Calculated results with some random noise added

formula & space group & system & functional & result \\
\hline
2H-WSe2 & - & Ta on the W site next to a W vacancy & approximate HSE06 & position of the -1/-2 level above the VBM 0.52 eV \\
theta-Al2O3 & C2/m & one Mg atom in place of a host Al atom immediately neighbouring a single N atom replacing O & approximate HSE06 & transition level above valence band (+2/+1) 0.49 eV \\
bixbyite Sc2O3 & - & vacancy on the Sc sublattice in the first coordination shell of H at an interstitial site & approximate HSE06 & 0/-2 level, VBM-referenced 1.78 eV \\
4H-silicon carbide & - & vanadium-for-silicon substitution & approximate hybrid DFT (HSE06) & acceptor level (0/−) above E$_v$ 2.23 eV \\